Learned estimates of DFT results for known or invented materials (not simulated directly):

formula	symmetry	theory	estimated band gap [eV]
triclinic Sc2MgRhO6	P-1, triclinic	ML-HSE06	1.64